Estimates for ideal, clean interfaces

Pb<sub>2</sub>OClF(010) covered by Lu(10-10) was studied in surrogate r²SCAN+rVV10 (remark: this method failed a lab check: work of separation), where its work of separation equals 1.32 J/m². F-43m TaRuSb(100) on Fm-3m NaI(110) was studied in surrogate r²SCAN+rVV10, where its work of separation equals 0.65 J/m². Within surrogate r²SCAN+rVV10, HoTl(100) covered by Ag(110) is found to have a work of separation of 2.48 J/m². PtCoO<sub>2</sub>(01-12) covered by Pd<sub>3</sub>S(111) was studied in surrogate r²SCAN+rVV10, where its work of separation equals 2 J/m².